Values estimated by a neural network (not simulated directly):

Crystal; Space group; Functional; Remark; Result
Fe2TaB2; I4/mmm, No. 139; ML-r2SCAN meta-GGA; -; real part of the dielectric function at 633 nm 0
AuAg3Ba2Ge4; P-4m2, No. 115; ML-r2SCAN meta-GGA; -; CIELAB lightness L* 74
U2Ca4NaK3Se12; C2/m, No. 12; ML-r²SCAN+rVV10 shifted to the HSE06 gap; -; direct absorption coefficient at 589 nm 3 per μm
PaBiBa2O6; Cmc21, No. 36; ML-r2SCAN meta-GGA; -; hydrostatic pressure coefficient of the energy gap -21 meV/GPa
Hf2CoAu; P4/mmm; ML-r2SCAN meta-GGA; -; lowest of the three principal unscreened plasma energies 2.8 eV
Al20Cr2Ce; Fd-3m, No. 227; ML-r2SCAN meta-GGA; -; bulk modulus 93 GPa
Rh9Pt3Co6Fe8Ga2Sc12; Pmm2, No. 25; ML-r2SCAN meta-GGA; probably metallic, and in good metals electrons carry most of the heat; minimum lattice thermal conductivity κ_min 1.0 W/m·K
C12H16Br2N2Li2O7Se2; C2, No. 5; ML-r²SCAN+rVV10; -; estimated volume deformation potential of the minimum direct band gap 0.7 eV